# Output of a DFT surrogate

Q: What does ML-r²SCAN+rVV10 give for Ba2Mg3Cd6Sb17As (space group P1)?
A: The electron effective mass m* is 0.30 m_e.

Task: estimate the ML-r²SCAN+rVV10 result for BaSr$_3$Sb$_2$O (space group I4mm, no. 107).
Answer: electron effective mass m* 0.258 m_e

Task: estimate the ML-DFT (r2SCAN) result for SrCuCd(PO$_4$)$_2$ (space group P-1, no. 2).
Answer: electron effective mass m* 28 m_e

Q: What does ML-DFT (r2SCAN) give for SrMgZr$_8$(PO$_4$)$_{12}$ (space group P-1, no. 2)?
A: The electron effective mass m* is 20.3 m_e.